Output of a DFT surrogate for materials that may not exist.

[ML-r²SCAN] Ba2NbS6Sc (#14) (remark: without LO-TO splitting): maximum zone-center phonon frequency (no LO-TO splitting) = 424 1/cm
[ML-r2SCAN+D3] a-Te0.89Ga0.04Se0.04As0.03 (remark: a learned potential made the glass): predicted electronic gap not counting tail states = 0.85 eV
[ML-r²SCAN] Ca3Cu2Ru (#2): predicted band gap E_g = 0.00 eV
[ML-r²SCAN] Pd4Zn4Zr3 (#71): plasma energy ħω_p = 3.93 eV
[ML-PBEsol] BaMgAl2Si (Imm2), (051) surface: WF = 3.36 eV
[ML-r2SCAN+U+rVV10] Mo2O8W (#2), at 300 K: lattice thermal conductivity κ_l in the absence of isotopic disorder = 6.7 W/(m·K)
[ML-HSE06 with spin–orbit coupling] gallium arsenide/Ga0.0625In0.9375P heterojunction grown on InP(001) (remark: this method failed a lab check): barrier height for electrons going from GaAs to In0.9375Ga0.0625P = 0.09 eV
[ML-r²SCAN] crystalline Mo3HfN4 on amorphous Al2O3 (remark: a learned potential made the glass; this method failed a lab check): EWF = 3.45 eV
[ML-GW (G0W0@HSE06)] Au2SeTa3 (#129): predicted band gap E_g = 0.06 eV
[ML-r2SCAN+rVV10] amorphous aluminum silicon boron oxynitride (Si/(Al+Si+B) = 0.37, B/(Al+Si+B) = 0.06, N/(N+O) = 0.18) (remark: a learned potential made the glass): Young's modulus (Y) = 133 GPa
[ML-r²SCAN] BeO7Pb2Sn2 (#148): isotopically pure average lattice thermal conductivity at 300 K (r2SCAN, BTE) = 3.4 W/(m·K)
[ML-r²SCAN] AgRh4Zn2 (#139): plasma energy ħω_p = 4.04 eV
[ML-r²SCAN] Co3Sc on amorphous HfO2 (remark: a learned potential made the glass; this method failed a lab check): EWF = 3.66 eV
[ML-r2SCAN+rVV10] Y2Ta4Zn2H3N11 (P-3m1): ΔE_f = -1.03 eV/atom
[ML-r²SCAN] Ga2In2La3RuTi4 (#42): plasma energy ħω_p = 1.74 eV
[ML-r2SCAN+rVV10] cubic cobalt monosilicide (100) on top of cubic cesium fluoride (100) (remark: this method failed a lab check): ideal work of separation (W_sep) = 0.59 J/m2
[ML-HSE06] Ni2AsO5 (P-1): ΔE_f = -1.20 eV/atom
[ML-r2SCAN+rVV10 with HSE06 band edges] film of trigonal zirconium diselenide (0001) on tin selenide (100) [Pnma]: barrier height for holes going from ZrSe2 to SnSe = -0.62 eV
[ML-r²SCAN] a-Si0.46Hf0.37Ca0.17O1.83 (remark: a learned potential made the glass): static relative permittivity = 9.6
[ML-r²SCAN] As4CdMgSi2 (#8), at 300 K: lattice thermal conductivity κ_l in the absence of isotopic disorder = 8.1 W/(m·K)
[ML-r²SCAN] amorphous silicon aluminum oxynitride (Al/(Si+Al) = 0.47, N/(N+O) = 0.6) (remark: a learned potential made the glass): static relative permittivity = 8.6
[ML-r2SCAN+rVV10 with HSE06 band edges] P6/mmm TaB2(10-12) on Pnma Sr2Ge(001) (remark: this method failed a lab check): n-type barrier height = 0.46 eV
[ML-r2SCAN+rVV10] lanthanum(111)/platinum silicide (111) interface (remark: this method failed a lab check): separation work = 3.28 J/m2
[ML-r2SCAN with HSE06's shift] a-B0.71Mg0.18Zr0.11O1.47 (remark: a learned potential made the glass; this method failed a lab check): predicted band gap energy by the Tauc method = 6.02 eV